- cubic Cs2SnCl6 (100)/cubic GaAs (110) heterointerface: ML-r2SCAN+rVV10 with HSE06 band edges valence offset (film less substrate) -2.28 eV
- tetragonal AgLaOS (001)/hexagonal MoSe2 (0001) heterointerface, lattice match 2: ML-r2SCAN+rVV10 with HSE06 band edges valence offset (film less substrate) 0.59 eV
- cubic YN (100)/trigonal BaMg2P2 (10-11) heterointerface: ML-r2SCAN+rVV10 with HSE06 band edges valence offset (film less substrate) -0.08 eV
- Pca21 ZrO2(100) on I-42m Cu2CdSnS4(001): ML-r2SCAN+rVV10 with HSE06 band edges valence offset (film less substrate) -3.15 eV
- cubic PbS (100)/monoclinic AlNbO4 (001) heterointerface: ML-r2SCAN+rVV10 with HSE06 band edges valence offset (film less substrate) 3.63 eV
- cubic MgS (100)/orthorhombic Sr2Ta2O7 (010) heterointerface: ML-r2SCAN+rVV10 with HSE06 band edges valence offset (film less substrate) 2.48 eV
- cubic perovskite KMgH3 (110)/cubic Si (110) heterointerface, lattice match 2: ML-r2SCAN+rVV10 with HSE06 band edges valence offset (film less substrate) -2.48 eV
- P4/nmm Bi2OS2(001) on Fm-3m LiF(100): ML-r2SCAN+rVV10 with HSE06 band edges valence offset (film less substrate) 4.21 eV